Neural-network predictions for known or invented materials (not calculations)

* Sc6Pd5In [Immm, orthorhombic]: ML-r2SCAN elastic modulus c11 161 GPa
* YAgSr2Se4 [P2/m, monoclinic]: ML-r2SCAN+rVV10 elastic modulus c44 28.7 GPa
* V4PuAl [C2/m, monoclinic]: ML-r2SCAN r.m.s. Fermi speed 1.55 ×10⁵ m/s
* SrGeZn2Sn [Imm2, orthorhombic]: ML-r2SCAN imaginary part of the dielectric constant due to interband transitions at 3 eV 20.2
* HgCaTe2 [R-3m]: ML-r2SCAN+rVV10 cohesive energy (E_coh) 2.90 eV atom⁻¹
* NiCuAu2 [Cmmm, orthorhombic]: ML-r2SCAN imaginary part of the dielectric constant due to interband transitions at 5 eV 5.43
* Ta2Nb2C3 [C2/m, monoclinic], (131)-oriented surface: ML-r2SCAN directionally averaged tensile surface stress 3.62 N/m
* MgAl2Ge2 [P-3m1, trigonal], (10-11)-oriented surface: ML-r2SCAN directionally averaged tensile surface stress 0.18 N/m
* LaCoNi [Imma]: ML-r2SCAN imaginary part of the dielectric constant due to interband transitions at 0.75 eV 45.7
* CuBe2GaS4 [I-4, tetragonal], missing beryllium atom, Δμ at the growth limit of lowest defect ΔHf: ML-r2SCAN with HSE06 band edges (remark: further charges may be stable) charge-state 0 formation energy (EF at the VB maximum) 2.03 eV
* CaAgScSe3 [C2/m, monoclinic]: ML-r2SCAN volume 23.3 Å^3/atom
* FrBa3PuU4O16 [P21/c]: ML-r2SCAN+U effective mass of holes in the c direction 27.3 m_0
* MnFe2(PO4)2 [P2_1/c, monoclinic]: ML-r2SCAN+U upper limit of the phonon spectrum 1167 cm^-1
* In0.125Ga0.875P/In0.0625Al0.875Ga0.0625P heterojunction (substrate: GaAs0.4375P0.5625(001)): ML-HSE06 + SOC estimated Eg(In0.0625Al0.875Ga0.0625P) 2.14 eV
* LuWO4 [P2_1/c, monoclinic]: ML-r2SCAN+U pressure coefficient of the band gap dE_g/dP -6 meV/GPa
* Y2SnBi5 [Cmmm, orthorhombic]: ML-r2SCAN+rVV10 imaginary part of the dielectric constant due to interband transitions at 1 eV 47.0